Task: estimate the ML-r²SCAN result for a-Mg$_{65}$Ca$_{35}$ (at.%) (remark: a learned potential made the glass).
Answer: mass density 2.05 g cm⁻³

Task: estimate the ML-r2SCAN with HSE06's shift result for amorphous Au50La31Hf19 oxide (remark: a learned potential made the glass; this method failed a lab check).
Answer: predicted E$_g$ (Tauc) 3.43 eV

Task: estimate the ML-r2SCAN+rVV10 with HSE06 band edges result for YOF(01$\bar{1}$2) with an AuSn(10$\bar{1}$0) overlayer (remark: this method failed a lab check).
Answer: barrier height Φ$_{Bn}$ 2.71 eV

Task: estimate the ML-r²SCAN result for the (20$\bar{1}$) surface plane of monoclinic Os1 Rb4 S4 (No. 12).
Answer: r2SCAN E$_{ad}$(OH) -0.23 eV

Q: What does ML-r²SCAN give for tetragonal Co1 In1 Ta4 (No. 124)?
A: The bulk modulus B is 194 GPa.

Task: estimate the ML-r2SCAN+U result for rhombohedral Cu2 Fe1 O6 Ti1 (No. 160).
Answer: shear modulus 70 GPa

Task: estimate the ML-RPBE result for the (001) surface of La2AgIn7 (P4mm).
Answer: E$_{ads}$(N) from RPBE 0.09 eV

Q: What does ML-r²SCAN give for the (010) surface plane of orthorhombic ZnSeO$_3$ (zinc selenite) (No. 61)?
A: The specific surface energy is 0.39 J/m².

Task: estimate the ML-r2SCAN+rVV10 result for monolayer MoS$_2$ supported on HfSiS.
Answer: unrelaxed work of adhesion 0.30 J/m²

Task: estimate the ML-r²SCAN result for the a-SiO$_2$/a-HfO$_2$ heterostructure with a ternary oxide interlayer of 50 cation% Ag and 50 cation% Th (remark: a learned potential made the glass; this method failed a lab check; the HfO2 is largely crystalline).
Answer: V$_{th}$ shift -0.761 V

Task: estimate the ML-r²SCAN result for the a-SiO$_2$/a-HfO$_2$ heterostructure with a ternary oxide interlayer of 50 cation% Ti and 50 cation% Y (remark: a learned potential made the glass; this method failed a lab check; the HfO2 is largely crystalline).
Answer: V$_{th}$ shift -0.182 V

Q: What does ML-r²SCAN give for orthorhombic Ag1 Au13 Cu8 Pd2 (No. 65)?
A: The shear modulus is 33.1 GPa.